Properties predicted by machine learning for known or invented materials:

[ML-r²SCAN+rVV10 with HSE06 band edges] YPO4(100) covered by Ru(0001): n-type Schottky barrier height = 3.72 eV
[ML-r²SCAN+rVV10 with HSE06 band edges] Ag(001) on YAlO3(100) (orthorhombic perovskite structure): n-type Schottky barrier height = 3.28 eV
[ML-r²SCAN+rVV10 with HSE06 band edges] Y2SiO5(−111) covered by TiN(001): n-type Schottky barrier height = 2.01 eV
[ML-r²SCAN+rVV10 with HSE06 band edges] BeAl2O4(101) covered by CuAu(101): n-type Schottky barrier height = 4.99 eV
[ML-r²SCAN+rVV10 with HSE06 band edges] TiAl(101) on HfSiO4(101) (zircon structure): n-type Schottky barrier height = 2.83 eV
[ML-r²SCAN+rVV10 with HSE06 band edges] CuAlO2(01−12) covered by V(110): n-type Schottky barrier height = 1.74 eV
[ML-r²SCAN+rVV10 with HSE06 band edges] KBr(001) covered by Sr(111): n-type Schottky barrier height = 0.76 eV
[ML-r²SCAN+rVV10 with HSE06 band edges] V(110) on Li-ended LiAlO2(101) (γ-LiAlO2 structure): n-type Schottky barrier height = 1.56 eV
[ML-r²SCAN+rVV10 with HSE06 band edges] Co(0001) on MgCO3(10−14) (calcite structure): n-type Schottky barrier height = 2.74 eV
[ML-r²SCAN+rVV10 with HSE06 band edges] SrMoO4(112) covered by Mo(110): n-type Schottky barrier height = 0.79 eV
[ML-r²SCAN+rVV10 with HSE06 band edges] BaSO4(001) covered by Sn(100): n-type Schottky barrier height = 4.18 eV
[ML-r²SCAN+rVV10 with HSE06 band edges] Os(0001) on BaO-ended BaSnO3(001) (cubic perovskite structure): n-type Schottky barrier height = -0.06 eV
[ML-r²SCAN+rVV10 with HSE06 band edges] Ni(111) on LiGaO2(010) (β-NaFeO2 structure): n-type Schottky barrier height = 1.68 eV
[ML-r²SCAN+rVV10 with HSE06 band edges] NaF(110) covered by Ni(111): n-type Schottky barrier height = 3.43 eV
[ML-r²SCAN+rVV10 with HSE06 band edges] Au(001) on AlF3(11−20) (rhombohedral trifluoride structure): n-type Schottky barrier height = 1.99 eV
[ML-r²SCAN+rVV10 with HSE06 band edges] SrMoO4(112) covered by Zr(0001): n-type Schottky barrier height = 0.68 eV
[ML-r²SCAN+rVV10 with HSE06 band edges] CuZn(110) on YF3(111) (β-YF3 structure): n-type Schottky barrier height = 4.15 eV
[ML-r²SCAN+rVV10 with HSE06 band edges] Li-terminated LiAlO2(101) covered by Cr(110): n-type Schottky barrier height = 1.86 eV
[ML-r²SCAN+rVV10 with HSE06 band edges] LiTaO3(11−20) covered by RuAl(110): n-type Schottky barrier height = 1.49 eV
[ML-r²SCAN+rVV10 with HSE06 band edges] Nb2O5(110) covered by CoAl(110): n-type Schottky barrier height = 0.72 eV
[ML-r²SCAN+rVV10 with HSE06 band edges] Li2CO3(001) covered by Au(001): n-type Schottky barrier height = 4.46 eV
[ML-r²SCAN+rVV10 with HSE06 band edges] Al(111) on Hf-ended SrHfO3(010) (orthorhombic perovskite structure): n-type Schottky barrier height = 1.73 eV
[ML-r²SCAN+rVV10 with HSE06 band edges] MgAl2O4(001) covered by Hf(0001): n-type Schottky barrier height = 2.32 eV
[ML-r²SCAN+rVV10 with HSE06 band edges] Y2SiO5(001) covered by CoAl(110): n-type Schottky barrier height = 3.15 eV
[ML-r²SCAN+rVV10 with HSE06 band edges] Li3PO4(110) covered by Zr(0001): n-type Schottky barrier height = 3.37 eV
[ML-r²SCAN+rVV10 with HSE06 band edges] α-silicon nitride-structured Si3N4(10−10) covered by CuAu(101): n-type Schottky barrier height = 4.34 eV
[ML-r²SCAN+rVV10 with HSE06 band edges] YF3(010) covered by Nb(110): n-type Schottky barrier height = 3.25 eV
[ML-r²SCAN+rVV10 with HSE06 band edges] BaWO4(001) covered by Cu3Au(111): n-type Schottky barrier height = 2.30 eV
[ML-r²SCAN+rVV10 with HSE06 band edges] Co(0001) on Na2O(111) (antifluorite structure): n-type Schottky barrier height = 2.55 eV
[ML-r²SCAN+rVV10 with HSE06 band edges] NiAl(110) on NaTaO3(001) (orthorhombic perovskite structure): n-type Schottky barrier height = 0.09 eV
[ML-r²SCAN+rVV10 with HSE06 band edges] rutile-structured GeO2(110) covered by Pb(111): n-type Schottky barrier height = 0.34 eV
[ML-r²SCAN+rVV10 with HSE06 band edges] La2O3(0001) covered by Au(111): n-type Schottky barrier height = 3.20 eV